Estimated by a model fitted to DFT

crystal  theory  remark  ideal work of separation [J/m2]
hexagonal La(0001)/Ga3PO7(11-20) interface  ML-r2SCAN+rVV10  this method failed a lab check: work of separation  3.65